Predictions of a model fitted to DFT for possibly hypothetical materials:

compound, symmetry, system, functional, surface energy [J/m2]
AuCuGa2, P21, (11-1) surface, ML-r2SCAN+rVV10, 1.0
monoclinic NiBi3(1 0 -2) surface, #14, -, ML-r2SCAN+rVV10, 0.4
KAg9Ni2, I41/amd, (001) surface, ML-DFT-r2SCAN, 0.8
orthorhombic K2CdAu4S4(1 1 0) surface, #72, -, ML-DFT-r2SCAN, 0.3
orthorhombic VPd3(1 1 2) surface, #59, -, ML-DFT-r2SCAN, 1.8
monoclinic W4B3(0 1 2) surface, #7, -, ML-DFT-r2SCAN, 3.0
cubic Nb6TaSb(2 2 1) surface, #200, -, ML-DFT-r2SCAN, 2.4
monoclinic Y2TeSeS(1 0 -1) surface, #14, -, ML-r2SCAN+rVV10, 0.6
orthorhombic Pt2AlCa(0 1 0) surface, #63, -, ML-DFT-r2SCAN, 1.0
tetragonal CuMgZnSiTe4(1 1 0) surface, #82, -, ML-r2SCAN+rVV10, 0.4
tetragonal BaPdGe6(0 0 1) surface, #123, -, ML-DFT-r2SCAN, 0.8
CsSBr2, C2, (100) surface, ML-r2SCAN+rVV10, 0.2
triclinic YZn12CuNi2(0 0 1) surface, #1, -, ML-DFT-r2SCAN, 1.2
Cu2MgSiSeS3, Pmn21, (110) surface, ML-DFT-r2SCAN, 0.3
BaY2Rh9, R-3m, (02-21) surface, ML-DFT-r2SCAN, 1.7
orthorhombic C3H7NO4(1 2 0) surface, #33, -, ML-DFT-r2SCAN, 0.2
Ag2BGaS4, I-4, (211) surface, ML-DFT-r2SCAN, 0.4
orthorhombic Ca3Ni3Au2(0 1 0) surface, #55, -, ML-DFT-r2SCAN, 1.0
monoclinic Ge8Te9Se3(0 0 1) surface, #11, -, ML-r2SCAN+rVV10, 0.2
Ba3(CO3)Br4, Pnma, (001) surface, ML-DFT-r2SCAN, 0.3
Hf3W13, Amm2, (031) surface, ML-DFT-r2SCAN, 3.4
La3Ti4Ge2N11, P4bm, (111) surface, ML-DFT-r2SCAN, 1.5
monoclinic K2CoO3(1 0 -1) surface, #11, -, ML-DFT-r2SCAN, 0.3
cubic ZrV2(1 1 1) surface, #227, -, ML-DFT-PBEsol, 2.3